C17H14CuN5S(1-11) surface (P-1), from the bulk band edges; ML-DFT-HSE06; ionization energy 5.1 eV
Mg4Cu4SeSO12(100) surface (C2/m), from the bulk band edges; ML-DFT-HSE06; ionization energy 6.1 eV
cesium nickel chloride(21-30) surface (P6_3/mmc), from the bulk band edges; ML-DFT-HSE06; ionization energy 7.4 eV
AgK3P2S2 (P-4m2), (100) surface, from the bulk band edges; ML-DFT-HSE06; ionization energy 3.9 eV
Ca2MnGa4O10 (Pbam), (041) surface, from the bulk band edges; ML-r2SCAN+U; ionization energy 6.7 eV
Bi4O4I3Cl(104) surface (Amm2), from the bulk band edges; ML-DFT-HSE06; ionization energy 6.5 eV
SrGa2OAs2 (Pmmn), (001) surface, from the bulk band edges; ML-DFT-HSE06; ionization energy 3.8 eV
CoAl2Se4(101) surface (P-42_1m), from the bulk band edges; ML-r2SCAN+rVV10; ionization energy 6.1 eV
AcBr3 (P63/m), (10-10) surface, from the bulk band edges; ML-DFT-HSE06; ionization energy 8.0 eV
Ca2In2S5(10-10) surface (P-3m1), from the bulk band edges; ML-r2SCAN+rVV10; ionization energy 5.3 eV
HoBiSe3(21-31) surface (R3m), from the bulk band edges; ML-DFT-r2SCAN (remark: 4f levels left out); ionization energy 5.5 eV
Ca4Hf3O10(001) surface (I4/mmm), from the bulk band edges; ML-DFT-r2SCAN; ionization energy 5.0 eV